Estimated by a model fitted to DFT

surrogate r²SCAN+rVV10 gives cubic V3Sb (111) on orthorhombic HfTe5 (010) a work of separation per unit area of 1.89 J m-2.
surrogate r²SCAN+rVV10 gives cubic BaNbO3 (100) on tetragonal Zr3Te (100) a work of separation per unit area of 2.55 J m-2.
surrogate r²SCAN+rVV10 predicts that hexagonal Ti2AlC (0001) on rhombohedral KNdTe2 (10-11) (remark: this method failed a lab check: work of separation) has a work of separation per unit area of 1.31 J m-2.
surrogate r²SCAN+rVV10 predicts that rhombohedral CuInO2 (01-12) on cubic GaSb (110) has a work of separation per unit area of 0.95 J m-2.